Output of a DFT surrogate.

ML-r2SCAN meta-GGA predicts that titanium oxyfluoride in P4bm has an elastic constant C12 of 32 GPa.